Neural-network predictions for materials that may not exist

With ML-r2SCAN meta-GGA, we obtain for Rh2(SeO4)3 [R-3] an ion-clamped dielectric constant of 4.37.

Calculations on K6IBr3Cl2 [C2/m] with ML-r2SCAN and r2SCAN+rVV10 yield an ion-clamped dielectric constant of 2.49.